# Learned estimates of DFT results for known or invented materials (not first-principles results)

Task: estimate the ML-r2SCAN result for LaMg5Ru2 [Immm].
Answer: minimum plasma frequency 3.31 eV

Q: What does ML-r2SCAN give for Mg3Ti3Nb14V3N24 [Pmm2]?
A: The minimum plasma frequency is 0.93 eV.

Task: estimate the ML-r2SCAN result for Nb5Fe24Si7 [P63/mcm].
Answer: minimum plasma frequency 1.73 eV

Q: What does ML-r2SCAN give for Y3InPt3Rh9 [P2/m]?
A: The minimum plasma frequency is 2.68 eV.

Q: What does ML-r2SCAN give for ZrCo12 [I4/mmm]?
A: The minimum plasma frequency is 3.98 eV.

Q: What does ML-r2SCAN give for FeNi4Pd4 [I4/mmm]?
A: The minimum plasma frequency is 5.77 eV.

Task: estimate the ML-r2SCAN result for ScIn [Pbcm].
Answer: minimum plasma frequency 1.94 eV

Task: estimate the ML-r2SCAN result for Hf3Tl8Al [R3m].
Answer: minimum plasma frequency 2.78 eV

Q: What does ML-r2SCAN give for FePt5Ir6 [Immm]?
A: The minimum plasma frequency is 3.36 eV.

Task: estimate the ML-r2SCAN result for SrPd2Ga [Cm].
Answer: minimum plasma frequency 2.88 eV

Task: estimate the ML-r2SCAN result for YSc2Ga2 [I4/mmm].
Answer: minimum plasma frequency 2.13 eV

Task: estimate the ML-r2SCAN result for HfPdIrPt [Pmmm].
Answer: minimum plasma frequency 3.95 eV

Task: estimate the ML-r2SCAN result for Mg6AuSc [I4/mmm].
Answer: minimum plasma frequency 4.44 eV

Task: estimate the ML-r2SCAN result for Hf3Mn2Rh [P4/mmm].
Answer: minimum plasma frequency 2.78 eV

Q: What does ML-r2SCAN give for La3MgNi8 [R3m]?
A: The minimum plasma frequency is 1.95 eV.

Q: What does ML-r2SCAN give for MgZr4ZnCo10B4 [I-4m2]?
A: The minimum plasma frequency is 1.29 eV.

Task: estimate the ML-r2SCAN result for CaTaRh2 [P4/mmm].
Answer: minimum plasma frequency 3.41 eV

Q: What does ML-r2SCAN give for Cl2AlCu2 [P4/mbm]?
A: The minimum plasma frequency is 1.32 eV.

Task: estimate the ML-r2SCAN result for ZnAg2Sn [P2].
Answer: minimum plasma frequency 5.22 eV

Task: estimate the ML-r2SCAN result for Mg2Ag5Al [Pbam].
Answer: minimum plasma frequency 7.03 eV

Task: estimate the ML-r2SCAN result for Mg2Sn2Al [P-62m].
Answer: minimum plasma frequency 5.66 eV

Task: estimate the ML-r2SCAN result for Yb2ZnNi21B11Ir12 [Immm].
Answer: minimum plasma frequency 1.92 eV

Q: What does ML-r2SCAN give for Be4Cr8Cu2Pd9 [Cmmm]?
A: The minimum plasma frequency is 1.87 eV.

Q: What does ML-r2SCAN give for Cr2Rh9Cu [P4/mmm]?
A: The minimum plasma frequency is 4.20 eV.

Task: estimate the ML-r2SCAN result for MgNi2Zr3 [P4/mmm].
Answer: minimum plasma frequency 2.71 eV

Q: What does ML-r2SCAN give for SrCoZnB2 [I-4m2]?
A: The minimum plasma frequency is 2.14 eV.

Q: What does ML-r2SCAN give for Ba2Cu [Pnma]?
A: The minimum plasma frequency is 1.65 eV.

Task: estimate the ML-r2SCAN result for Ca4Pd5P5 [Cmcm].
Answer: minimum plasma frequency 2.31 eV

Q: What does ML-r2SCAN give for Nb2Cu6Ir5Pd10 [P2/c]?
A: The minimum plasma frequency is 2.56 eV.

Q: What does ML-r2SCAN give for CoInSc [Fddd]?
A: The minimum plasma frequency is 1.60 eV.

Q: What does ML-r2SCAN give for TiCd2InGe2Pt13 [P4/nmm]?
A: The minimum plasma frequency is 2.71 eV.

Task: estimate the ML-r2SCAN result for ordered Ba0.5Sr1.5Ca6Si3 [P-62m].
Answer: minimum plasma frequency 0.55 eV